## La3ZnAlSe7 in P63, #173
ML-r2SCAN results
33 component of the elastic stiffness tensor in Voigt notation: 53 GPa